Estimated by a model fitted to DFT

β-Ga2O3, hafnium substituting for gallium paired with interstitial sodium / estimated HSE06 / Fermi-level-dependent binding energy at the host's own trapped hole's level -0.34 eV
diamond cubic Si (Fd-3m), Li_i defect immediately neighbouring C at an interstitial site / ML-HSE06 / binding energy (positive if they attract) (C_i(-1) + Li_i(+1) → C_i–Li_i(0)) 1.21 eV
monoclinic ZrO2, single Ta atom replacing Zr with the Na-on-Zr substitution as its nearest neighbour / estimated HSE06 / complex binding energy, Na_Zr(-3) + Ta_Zr(0) → Na_Zr–Ta_Zr(-3) 0.15 eV
hafnon, HfSiO4, Na replacing a Hf atom next to interstitial Co / ML-HSE06 / energy gain upon Na_Hf(-3) + Co_i(-1) → Na_Hf–Co_i(-4) -0.5 eV
polar orthorhombic HfO2, Fe_i interstitial beside a Nb atom occupying a Hf site / estimated HSE06 / binding energy of the pair in charge state -1 0.54 eV
rhombohedral LaAlO3, Li replacing an Al atom next to substitutional P on the Al sublattice / estimated HSE06 / fixed-charge binding energy (q = +2) 0.39 eV
wurtzite GaN, nearest-neighbour configuration of Zn on the Ga sublattice and As occupying one Ga site / surrogate HSE06 / Fermi-level-dependent binding energy at the valence band's top 0.72 eV
2H-WSe2, Be_W-Mn_i complex / ML-estimated HSE06 / energy lowering upon pairing, Be_W(-1) + Mn_i(+2) → Be_W–Mn_i(+1) 2.76 eV
CuAu-I ordered InGaAs2, Be on Ga's site next to interstitial Co, an ordered alloy / ML-predicted HSE06 / binding energy associated with Be_Ga(-1) + Co_i(+2) → Be_Ga–Co_i(+1) 0.85 eV
cubic CdTe, nearest-neighbour pair of the Sr_Cd substitutional defect and B occupying one Cd site / surrogate HSE06 / Fermi-level-dependent binding energy at the valence band's top 0.24 eV
HfZrO4 (Pc), Si occupying one Hf site in the first coordination shell of Sb occupying one Hf site, an ordered alloy / ML-HSE06 / binding energy (positive if they attract) (between neutral defects) 0.3 eV
zinc-blende GaAs, Ga-on-As substitution with the Al-on-Ga substitution as its nearest neighbour / surrogate HSE06 / binding energy (positive if they attract) (between neutral defects) 0.23 eV